Rough figures, taken from calculations and perturbed at random.

For the oxygen–vacancy complex (O(N)–V(N)) in β-Si3N4, the approximate r2SCAN meta-GGA metastable donor level (0/1+) above Ev is about 1.28 eV.
Turning to the As-doped a-Ti0.50Si0.50/Si contact (wide sample 4, dopant on Si site 1 in the film, next to 2 Ti + 4 Si), the approximate HSE06 with spin–orbit coupling segregation energy relative to the bulk amounts to -1.52 eV.
Evaluating the unrelaxed work of separation for the crystalline Nb3WC4–a-Al2O3 interface, interfacial oxygen 7 nm⁻² (remark: a learned potential made the glass) with approximate r2SCAN meta-GGA gives 2.0 J/m2.
Note that the approximate r²SCAN+rVV10 with HSE06 band edges valence band offset (Mo0.75W0.25S2 relative to PtTeS) for PtTeS/W0.25Mo0.75S2 bilayer (remark: this method failed a lab check: barrier for holes) is 0.60 eV.
For Sn on In's site next to interstitial O in bixbyite In2O3 (Ia-3), we find the approximate HSE06 hybrid DFT metastable donor level (0/1+) below Ec to be about 0.31 eV.
Approximate r²SCAN+rVV10 with HSE06 band edges predicts the valence band offset (CeO2 relative to NaHoS2) for cubic CeO2(111) deposited on rhombohedral NaHoS2(0001) (remark: 4f levels left out) to be about -1.91 eV.
Method: approximate r²SCAN (Ansatz, relaxing); property: segregation energy per defect; structure: the Rh Σ11(113) grain boundary with N at interstitial site 1; value: 0.0 eV.
In the case of Ni on 3C-SiC(001) (remark: this method failed its lab check), the φBp from approximate r²SCAN with HSE06 band edges is 2.30 eV.
At the approximate r²SCAN with HSE06 band edges level, the φBp for crystalline IrRu on amorphous Al2O3 with 4.5 O/nm² between them (remark: a learned potential made the glass; doubtful) is 2.78 eV.
The table lists the approximate HSE06 hybrid DFT transition level (4+/5+) below Ec for the carbon–tantalum complex (C(O)–Ta(Hf)) in monoclinic HfO2 (P21/c, #14) (remark: the host may rearrange around C_O–Ta_Hf(+5); C_O–Ta_Hf(+5) may not be converged) as about 3.32 eV.
If you need the E(solute at interface) − E(solute in bulk In0.25Ga0.75As) for the fluorine interstitial at the interface between In0.25Ga0.75As and the GaAs(001) substrate (areal density 0.78 × 10¹⁴ cm⁻²), approximate r2SCAN meta-GGA gives about 0.04 eV.
For the β-Ga1.75Al0.25O3/β-In0.25Al0.75GaO3 heterojunction, strained to β-Ga2O3 (001) (remark: this method failed a lab check: barrier for holes), the valence band offset (β-Al0.25Ga1.75O3 relative to β-Al0.75In0.25GaO3) expected from approximate dielectric-dependent hybrid with spin–orbit coupling is -0.06 eV.
For vacancy-assisted diffusion of substitutional tellurium on silicon sites in SiC (P63mc, #186, 4H, q = +1, unpaired electrons: 1), we find the approximate HSE06 hybrid DFT highest transition state energy for dopant hopping to be about 5.59 eV.
Property: valence band offset (WSeTe relative to PtS2); system: PtS2/WSeTe bilayer (remark: this method failed a lab check: barrier for holes); approximate r²SCAN+rVV10 with HSE06 band edges value: about 2.25 eV.
Within the approximate HSE06 hybrid DFT approximation, the metastable acceptor level (1-/0) above Ev for a germanium monovacancy (V(Ge)) in hexagonal GeO2 (remark: v_Ge can rearrange into a lower defect) takes the value about 3.68 eV.
The approximate r2SCAN meta-GGA prediction for the migration energy in the (0 0 1) plane of interstitial antimony diffusion in BN (P63/mmc, #194, hexagonal, q = +1, unpaired electrons: 2) is 0.28 eV.
